Estimates for ideal, clean interfaces

Q: What does estimated r2SCAN+rVV10 give for the tetragonal Hf₃Si₂(110)/cubic Rb₂PbCl₆(110) interface (remark: this method failed a lab check: work of separation)?
A: The work of separation W_sep is 3.2 J/m2.

Q: What does estimated r2SCAN+rVV10 give for R-3m CuInO2(11-20) on P4/nmm PbClF(001)?
A: The work of separation W_sep is 0.45 J/m2.

Q: What does estimated r2SCAN+rVV10 give for the hexagonal SrIn₂P₂(0001)/rhombohedral RbLaO₂(0001) interface?
A: The work of separation W_sep is 0.44 J/m2.

Q: What does estimated r2SCAN+rVV10 give for the tetragonal Ni₃P(110)/cubic CoSi₂(110) interface?
A: The work of separation W_sep is 3.12 J/m2.

Q: What does estimated r2SCAN+rVV10 give for the orthorhombic ZrPtGe(100)/cubic ScPt(110) interface?
A: The work of separation W_sep is 2.9 J/m2.

Q: What does estimated r2SCAN+rVV10 give for P63/mmc Hf(10-10) on Pmn21 Cu2HgSiS4(010) (remark: this method failed a lab check: work of separation)?
A: The work of separation W_sep is 2.71 J/m2.

Q: What does estimated r2SCAN+rVV10 give for the tetragonal AgGaS₂(101)/tetragonal Sr₂ZnN₂(001) interface?
A: The work of separation W_sep is 0.68 J/m2.

Task: estimate the estimated r2SCAN+rVV10 result for the cubic SrCl₂(111)/monoclinic In₂Ge₂O₇(110) interface.
Answer: work of separation W_sep 0.51 J/m2

Task: estimate the estimated r2SCAN+rVV10 result for the tetragonal Nb₃B₂(110)/antifluorite Li₂O(111) interface (remark: this method failed a lab check: work of separation).
Answer: work of separation W_sep 1.63 J/m2

Task: estimate the estimated r2SCAN+rVV10 result for P-3m1 Ti2O(0001) on I4/mmm In(101).
Answer: work of separation W_sep 2.71 J/m2

Task: estimate the estimated r2SCAN+rVV10 result for the rhombohedral CuInO₂(01-12)/tetragonal Tb₂O₂Te(101) interface.
Answer: work of separation W_sep 1.22 J/m2

Task: estimate the estimated r2SCAN+rVV10 result for the β-Mo₂N(001)/cubic SrMg(111) interface.
Answer: work of separation W_sep 2.14 J/m2

Task: estimate the estimated r2SCAN+rVV10 result for the cubic CoGa(111)/cubic V₃Sb(100) interface.
Answer: work of separation W_sep 4.7 J/m2

Task: estimate the estimated r2SCAN+rVV10 result for Fm-3m Ac(111) on Cmce KO(111) (remark: this method failed a lab check: work of separation).
Answer: work of separation W_sep 0.41 J/m2

Task: estimate the estimated r2SCAN+rVV10 result for Immm V3B4(001) on I41md NbAs(103).
Answer: work of separation W_sep 3.56 J/m2

Q: What does estimated r2SCAN+rVV10 give for the CsCl-type ThTe(100)/cubic Ag₃PO₄(100) interface (remark: this method failed a lab check: work of separation)?
A: The work of separation W_sep is 3.77 J/m2.